Estimates, from a fitted model

For each compound: ML-estimated formation enthalpy [eV per atom]; ML-estimated volume per atom [Å^3]
Co(SbSe3)2 (P-31m), -0.24, 24
MnCrO₂, -2.0, 10.9
LiGd₂O₃, -3.2, 12.9
Co(OH)₂·H₂O, -1.1, 7.6
Nd₃Fe₃RuCl₂O₁₀, -2.5, 14.5
NiH2Br2O, -0.9, 16.2
Rb₃BrO, -1.5, 32
La2Cu2AsHO8, -2.2, 12.4
Er₂Zn₃S₂Cl₈, -1.9, 25
TlO₂, -0.57, 13.2
Hf₆Ge₅, -0.79, 18.3
Zr₂As₂H₄O₁₁, -2.1, 11.4
RuS₁.₈₅₂₅Se₀.₀₉₇₅, -0.69, 14.8
YAu₂, -0.8, 20
AgKS, -0.79, 24
VRh₅, -0.20, 13.7
Sn₃Au, -0.11, 25
Fe2SeBr6O20, -0.32, 15.3
Ba₂KH₅, -0.52, 19.5
Si₀.₇₉Ge₀.₂₁Bi₂O₅, -1.9, 14.0
IAlO₄, -1.6, 13.8
Sn2O, -0.8, 21
Rb4GeO3 (Pbca), -1.5, 24
Rb₃Li(MoO₄)₂, -2.2, 18.5
SbP, -0.04, 24
SrH2Cl2O7, -0.9, 12.9
NbOs, -0.21, 16.0
KIBr₂, -1.1, 37
RbAlCl₄, -2.1, 31
Sc5Au3, -0.72, 21
La₃Ta₄Sn₄, -0.51, 25
Ga₈Cr₅, -0.12, 14.5